Task: estimate the ML-r²SCAN+rVV10 result for InSe(0001) (P63/mmc)/NaErS2(10-14) (R-3m), lattice match 2.
Answer: interfacial dipole energy 0.04 eV

Q: What does ML-r²SCAN, of the electrons alone, at long wavelengths give for RbCuMnS2 in I-4m2?
A: The RI is 2.30.

Task: estimate the ML-r²SCAN with HSE06 band edges result for nitrogen replacing sulfur in MgS2 in No. 96 (remark: further charges may be stable).
Answer: (1+/0) thermodynamic transition level below the conduction band edge 2.64 eV

Q: What does ML-r2SCAN give for ZrP4 in No. 15?
A: The worst-axis resistivity scaling figure of merit ρ0 × λ is 57 ×10⁻¹⁶ Ω m².